Machine-learning estimates, not calculations

At the estimated HSE level, the Li_Al-V_Al associate in wurtzite AlN (remark: shallow levels aren't counted) shows a transition level above valence band (-1/-2) of 2.27 eV.